# Output of a DFT surrogate for real and hypothetical materials

ScGaBi2F12 [R-3] by ML-r2SCAN shifted to the HSE06 gap → direct contribution to the absorption coefficient at 589 nm 0.0 per μm